{"compound": "Th(CO3)2(OH)2·2H2O", "space_group": "C2/c", "method": "ML-r²SCAN+rVV10", "bulk modulus [GPa]": 44.8}
{"compound": "IrZn2Al2Sb", "space_group": "P4/nmm", "method": "ML-DFT (PBEsol)", "bulk modulus [GPa]": 99}
{"compound": "Ti3Zn3Te2S7", "space_group": "Cmc21", "method": "ML-r²SCAN+rVV10", "bulk modulus [GPa]": 38.6}
{"compound": "Ba2H6C5N12", "space_group": "P212121", "method": "ML-r²SCAN+rVV10", "bulk modulus [GPa]": 31.1}
{"compound": "Cs2Sc2Cu3Se8", "space_group": "Fd-3m", "method": "ML-r2SCAN meta-GGA", "bulk modulus [GPa]": 46.7}
{"compound": "La2SnSe5", "space_group": "Pbam", "method": "ML-r²SCAN+rVV10", "bulk modulus [GPa]": 70}
{"compound": "RbYMnTe3", "space_group": "P21/m", "method": "ML-r²SCAN+rVV10", "bulk modulus [GPa]": 22.9}
{"compound": "Ru15InB24", "space_group": "P3m1", "method": "ML-r2SCAN meta-GGA", "bulk modulus [GPa]": 296}
{"compound": "Ta2TiFeMo3", "space_group": "Pmmn", "method": "ML-r2SCAN meta-GGA", "bulk modulus [GPa]": 211}
{"compound": "Hf8C5N3", "space_group": "R-3m", "method": "ML-r2SCAN meta-GGA", "bulk modulus [GPa]": 263}
{"compound": "KWO3", "space_group": "Pm-3m", "method": "ML-r²SCAN+rVV10", "bulk modulus [GPa]": 226}
{"compound": "La3Y2Ag6Se", "space_group": "F-43m", "method": "ML-r2SCAN meta-GGA", "bulk modulus [GPa]": 65}
{"compound": "Cs11Po5O12", "space_group": "P1", "method": "ML-r²SCAN+rVV10", "bulk modulus [GPa]": 19.6}
{"compound": "Mo2Ni4Zn4GaAl2B2", "space_group": "Cmmm", "method": "ML-r2SCAN meta-GGA", "bulk modulus [GPa]": 169}
{"compound": "NbCu7", "space_group": "Fm-3m", "method": "ML-DFT (PBEsol)", "bulk modulus [GPa]": 169}
{"compound": "PbBe3(PO4)4", "space_group": "I-42m", "method": "ML-DFT (PBEsol)", "bulk modulus [GPa]": 74}